Estimates, from a fitted model

# ML-estimated highest zone-center phonon frequency [cm⁻¹]; ML-estimated polycrystalline shear modulus [GPa]; ML-estimated volume per atom [Å³]
ScVMoO7 (space group P-1) 1021 26 15.2
Na₁₆Nb₄Ge₃O₂₄ 785 40 12.4
Rb4RuPt2Br15 253 6.0 32
monoclinic Mg₂As₀.₁₈P₁.₈₂O₇ (space group C2/m) 1228 65 10.9
LiNdSnO₄ 691 62 12.5
La₆SiO₁₁ 826 50 15.8
Dy₂SnSe₅ 220 32 24
spinel LiCr₂O₄ 658 57 9.7
Tl₃PS₃ 468 6.3 26
YGa3(CrO3)4 734 110 9.9
CaMg₀.₉Fe₀.₁SiO₄ 965 50 12.4
RbSrN₃O₆ 1476 13 14.8
triclinic PFeMoO₇ (space group P1̄) 1222 31 13.5
SrBi₂S₄ 288 23 26
I16H8Cl2N2S2 (space group P21/c) 1648 4.8 29
NaP(SiO₃)₂ 1243 34 12.4
Cs0.2K1.8TeCl6 305 7.4 29
Na₁₄Ga₄O₁₃ 664 27 13.8
Sr2MnTe3 (space group Pnma) 182 21 33
YbCdAs 178 32 24
C₁₂N 1820 100 8.9
LiAlH₂CO₅ 3304 31 9.3
K₇Se₁₀ 249 10 31
P₄Cl₂O₅ 1089 7.7 19.5